Output of a DFT surrogate for real and hypothetical materials (not calculations)

Na2PdCuAl4As2 [I4/mmm], (001) surface
functional: ML-DFT (r2SCAN)
E_surf: 0.24 J m⁻²

BaZrIr [Pbca]
functional: ML-DFT (r2SCAN)
plasma energy: 2.42 eV

C15b Be5Au
functional: ML-DFT (r2SCAN)
remark: without LO-TO splitting
highest phonon wavenumber at q = 0 (without LO–TO splitting): 808 cm^-1

Al3Zr on amorphous HfSiO4
functional: ML-DFT (r2SCAN)
remark: a learned potential made the glass; this method failed a lab check
effective work function: 3.88 eV

nickel triphosphide/silicon(111) stack
functional: ML-r²SCAN with HSE06 band edges
remark: this method failed a lab check
Schottky barrier height for electrons: 0.36 eV

lanthanum oxysulfide (0001) [P-3m1]/neodymium oxyselenide (0001) [P-3m1] interface
functional: ML-r²SCAN+rVV10 with HSE06 band edges
remark: 4f levels left out
valence band offset (La2O2S relative to Nd2O2Se): -1.08 eV

ZnO–HfO2–SnO2 glass (81 mol% ZnO, 11 mol% HfO2, 8 mol% SnO2)
functional: ML-DFT (r2SCAN)
remark: a learned potential made the glass
low-frequency dielectric constant: 14.3

WLi3KO5 [R3m, #160]
functional: ML-DFT (r2SCAN)
high-frequency dielectric constant: 3.09

monolayer SnS on VS2
functional: ML-r²SCAN+rVV10
unrelaxed work of separation W_sep: 0.40 J m⁻²

AlLa3Se6 [Cmc21, #36], Mg on the Al site
functional: ML-r²SCAN with HSE06 band edges
remark: further charges may be stable
(0/−) acceptor level above the valence band: 0.33 eV

tin(100)/corundum-type gallium oxide (0001) interface
functional: ML-r²SCAN+rVV10
remark: this method failed a lab check
ideal work of separation: 0.82 J m⁻²

keutschite (Cu2AgAsS4)
functional: ML-DFT (r2SCAN)
high-frequency dielectric constant ε_∞ (r2SCAN): 11.9